Q: What does ML-r2SCAN meta-GGA give for Ca8AuSn2 (C2/m)?
A: The r.m.s. Fermi speed is 3.00 ×10⁵ m/s.

Task: estimate the ML-r2SCAN meta-GGA result for Y3Ca2RhIr2Ga (Amm2).
Answer: r.m.s. Fermi speed 3.29 ×10⁵ m/s

Task: estimate the ML-r2SCAN meta-GGA result for Ca2Pt3Ga (Pmm2).
Answer: r.m.s. Fermi speed 6.60 ×10⁵ m/s

Q: What does ML-r²SCAN+rVV10 give for Li3PaNp2Se6 (C2/m)?
A: The r.m.s. Fermi speed is 1.75 ×10⁵ m/s.